monoclinic In₆S₇(101)/orthorhombic YF₃(101) interface
functional: ML-r²SCAN+rVV10 with HSE06 band edges
valence offset (film less substrate): 5.93 eV

YAgS2 (P-421m)
functional: ML-DFT-r2SCAN
bulk modulus: 70 GPa

NaInI4 (I-4)
functional: ML-r²SCAN+rVV10
hole mass: 2.01 m_e

Pd₈ZnSmS₅ (001) (P4/mmm)
functional: ML-RPBE
adsorption energy of CO by RPBE: -0.76 eV

MgSeO3 (Pnma), F on O's site, in the growth that favours it most
functional: ML-r²SCAN with HSE06 band edges
remark: further charges may be stable
formation energy with Fermi level in mid gap: 1.88 eV

La₃NaGeS₇ (101̄0) (P6₃)
functional: ML-DFT-r2SCAN
ionization energy: 5.15 eV

Ag₂SnHf₃P₂ (P3m1)
functional: ML-DFT-r2SCAN
shear modulus: 45.7 GPa

Hf₃Ge₂ on top of SiGe(110)
functional: ML-r²SCAN with HSE06 band edges
remark: this method failed a lab check
electron barrier: 0.56 eV

Mg₅Ti₂Sc (114) (I4/mmm)
functional: ML-DFT-r2SCAN
work function: 3.86 eV

MgAs₂TiO₂ (P3̄m1)
functional: ML-DFT-r2SCAN
shear modulus: 47.8 GPa

Pd₂Bi₂AlSr₅ (R3m)
functional: ML-r²SCAN+rVV10
plasma frequency: 1.83 eV

NbGa3 on Ga2AsSb(001)
functional: ML-r²SCAN with HSE06 band edges
remark: this method failed a lab check
electron barrier: 0.15 eV